formula & symmetry & case & functional & result \\
\hline
CuZn$_{3}$B$_{6}$O$_{13}$ & Cm & - & ML-r2SCAN+U+rVV10 & m$_{h}$* 8.8 m_e \\
MgCo$_{4}$O$_{7}$ & C2/c & - & ML-r²SCAN & m$_{h}$* 4.5 m_e \\
ordered K$_{0.8}$Na$_{0.2}$Br & P3m1 & - & ML-r2SCAN+rVV10 & m$_{h}$* 4.3 m_e \\
Y$_{2}$AgCuO$_{4}$ & P$\bar{4}$m2 & - & ML-HSE & m$_{h}$* 1.84 m_e \\
LaGaOS2 & Pbcm & - & ML-r2SCAN+rVV10 & m$_{h}$* 1.09 m_e \\
BiCd$_{2}$SbO$_{6}$ & R3 & - & ML-r²SCAN & m$_{h}$* 1.88 m_e \\
ScNiSb & F$\bar{4}$3m & - & ML-r²SCAN & m$_{h}$* 0.39 m_e \\
sodium lutetium sulfide & R$\bar{3}$m & - & ML-r²SCAN & m$_{h}$* 0.91 m_e \\
C10H4Cl2 & P21/c & - & ML-r2SCAN+rVV10 & m$_{h}$* 4.4 m_e \\
LiAgBi$_{2}$S$_{4}$ & P2/m & - & ML-r2SCAN+rVV10 & m$_{h}$* 0.42 m_e \\
SrCaPrO4 & P-1 & - & ML-r2SCAN+U & m$_{h}$* 4.2 m_e \\
ScCrSbO$_{6}$ & P4$_{2}$nm & - & ML-r2SCAN+U & m$_{h}$* 3.6 m_e \\
FrCsK$_{4}$Br$_{6}$ & P$\bar{1}$ & - & ML-r2SCAN+rVV10 & m$_{h}$* 4.6 m_e \\
RbTlCdSe3 & P1 & - & ML-r2SCAN+rVV10 & m$_{h}$* 1.23 m_e \\
Sn(OH)F & C2/m & - & ML-r2SCAN+rVV10 & m$_{h}$* 1.21 m_e \\
Na$_{3}$TaTe$_{4}$ & Pmn2$_{1}$ & carriers: holes & ML-HSE06 with spin-orbit coupling where it matters, averaged at 300 K, over all directions & average hole effective mass (HSE06) 1.14 m_e \\
Si$_{6}$SN$_{6}$O$_{2}$ & Pm$\bar{3}$m & - & ML-r²SCAN & m$_{h}$* 1.33 m_e \\
NaLu2AgO4 & P-3m1 & - & ML-r2SCAN+rVV10, without spin-orbit coupling, averaged at 300 K, over all directions & direction-averaged hole mass 2.50 m_e \\
NaErTe$_{2}$ & R$\bar{3}$m & - & ML-r2SCAN+rVV10 & m$_{h}$* 0.53 m_e \\
Na$_{2}$Y$_{2}$GeS$_{6}$ & I$\bar{4}$ & - & ML-r2SCAN+rVV10 & m$_{h}$* 1.25 m_e \\
BiAtO$_{2}$ & P2$_{1}$/m & - & ML-r²SCAN & m$_{h}$* 0.71 m_e \\
Be$_{2}$B$_{2}$O$_{5}$ & C2/c & - & ML-r²SCAN & m$_{h}$* 2.70 m_e \\
K$_{2}$PrSbS$_{4}$ & P$\bar{1}$ & - & ML-r²SCAN & m$_{h}$* 1.25 m_e \\
N$_{8}$H$_{14}$S$_{12}$Sr$_{2}$ & P2$_{1}$/c & - & ML-r2SCAN+rVV10 & m$_{h}$* 4.6 m_e \\